Calculated results with some random noise added

N migration by the interstitial mechanism in SiC (F-43m) (3C, charge +1, unpaired electrons: 2) was studied in approximate hybrid DFT (HSE06) (remark: If the spin changes on the way, to 0 unpaired electrons, the barrier in r2SCAN could be as low as 1.42 eV; If the spin changes on the way, to 0 unpaired electrons, the barrier in HSE06 could be as low as 1.19 eV), where its ΔE$_m$ for 3D migration equals 2.4 eV.
Within approximate DFT (r2SCAN), Hf migration by the interstitial mechanism in ZrSiO4 (I41/amd) (zircon-type, charge +2) (remark: In r2SCAN a form with the displaced host atom further from the guest, or the host further rearranged, lies up to 0.1 eV below the lowest compact form) is found to have an energy barrier for migration along [0 0 1] of 0.35 eV.
Within approximate hybrid DFT (HSE06), Ga migration by the interstitial mechanism in YOF (R-3m) (rhombohedral, charge +3) (remark: In r2SCAN a form with the displaced host atom further from the guest, or the host further rearranged, lies up to 0.4 eV below the lowest compact form; In r2SCAN the search met a form with two or more host atoms on other elements' sites, 2.1 eV under the path's top) is found to have a migration energy barrier E$_m$ parallel to the (0 0 1) plane of 2.26 eV.
The nitrogen–vacancy pair moving on the sulfur sublattice in zincblende zinc sulfide (q=-1) was studied in approximate DFT (r2SCAN) (remark: The lowest form's or the saddle's largest moves, in the smaller cell and then in HSE06, add up to over 0.8 Å, so HSE06's value is less sure), where its ΔE$_m$ for 3D migration equals 3.7 eV.
Within approximate DFT (r2SCAN), the zinc–vacancy pair moving on the lanthanum sublattice in hexagonal lanthanum oxide (q=-4) (remark: The guest and the vacancy have formal charges of one sign, so they may repel, and be kept together only by the definition) is found to have a migration energy barrier E$_m$ parallel to the (0 0 1) plane of 1.35 eV.
Within approximate DFT (r2SCAN), helium hopping between interstitial positions in monoclinic zirconia (q=0) is found to have a migration energy barrier E$_m$ parallel to the (1 0 0) plane of 1.72 eV.
Within approximate hybrid DFT (HSE06), zirconium hopping between interstitial positions in zircon-type hafnium silicate (q=+4) is found to have an energy barrier for migration along [0 0 1] of 1.36 eV.
Manganese hopping between interstitial positions in β-silicon nitride (q=+2, unpaired electrons: 5) was studied in approximate DFT (r2SCAN), where its energy barrier for migration along [0 0 1] equals 0.09 eV.
Within approximate DFT (r2SCAN), Mo migration by the interstitial mechanism in In2O3 (Ia-3) (bixbyite, charge +3, unpaired electrons: 3) (remark: At the lowest form or the saddle a carrier is only weakly bound, and spreads over much of the supercell) is found to have a ΔE$_m$ for 3D migration of 2.03 eV.
Within approximate DFT (r2SCAN), the fluorine–vacancy pair moving on the oxygen sublattice in zinc oxide (ZnO) (q=+1) is found to have a migration energy barrier E$_m$ parallel to the (0 0 1) plane of 2.46 eV.
Within approximate hybrid DFT (HSE06), In migration by the interstitial mechanism in Sc2O3 (Ia-3) (bixbyite, charge +1) is found to have a ΔE$_m$ for 3D migration of 1.18 eV.
Within approximate DFT (r2SCAN), gallium hopping between interstitial positions in aluminum nitride (AlN) (q=+3) is found to have a migration energy barrier E$_m$ parallel to the (0 0 1) plane of 0.7 eV.
Calcium hopping between interstitial positions in garnet YAG (q=+2) was studied in approximate DFT (r2SCAN), where its ΔE$_m$ for 3D migration equals 0.83 eV.
N migration by the interstitial mechanism in InP (F-43m) (zinc-blende, charge 0, unpaired electrons: 1) was studied in approximate DFT (r2SCAN) (remark: In r2SCAN, at the highest saddle, a mostly filled level lies 0.20 eV above the host's conduction edge, so with that method's gap the defect may not hold this charge there), where its ΔE$_m$ for 3D migration equals 1.13 eV.
N migration by the vacancy mechanism in BeO (P63mc) (wurtzite, on O's site, paired with a vacancy of O, charge -1) was studied in approximate DFT (r2SCAN) (remark: At the highest saddle the closed shell isn't the lowest electronic state), where its migration energy barrier E$_m$ parallel to the (0 0 1) plane equals 4.9 eV.